Estimates for ideal, clean interfaces

| Crystal | Functional | Remark | Work of separation [J/m2] |
|---|---|---|---|
| P4/nmm CuMnAs(100) on P63/mmc Re(0001) | ML-r2SCAN+rVV10 | - | 3.67 |
| KErS2(10-14) with a TaGe2(10-10) overlayer | ML-r2SCAN+rVV10 | this method failed a lab check: work of separation | 1.12 |
| R3c BiFeO3(11-20) on P21/c LaTaO4(100) | ML-r2SCAN+rVV10 | - | 1.58 |
| P-3m1 SiTe2(10-10) on Fm-3m DyH2(110) | ML-r2SCAN+rVV10 | - | 1.31 |